Estimated by a model fitted to DFT

Calculations on As on O's site next to Lu on Hf's site in monoclinic HfO2 (P21/c) with ML-predicted hybrid DFT (HSE06) (remark: shallow levels aren't counted) yield a transition level ε(4+/2+) measured from the VBM of 1.94 eV.